formula  method  remark  work of separation [J/m²]
I-42d AgGaSe2(110) on P63/mmc Ru(10-10)  ML-r²SCAN+rVV10  this method failed a lab check  2.46
orthorhombic LaGaO3(110) covered by hexagonal Cd(0001)  ML-r²SCAN+rVV10  this method failed a lab check  0.62